Output of a DFT surrogate for possibly hypothetical materials:

1. interface between BeGa and Al2O3, with 2 O/nm² at the interface: ML-r²SCAN (remark: a learned potential made the glass) unrelaxed work of separation 2.34 J/m^2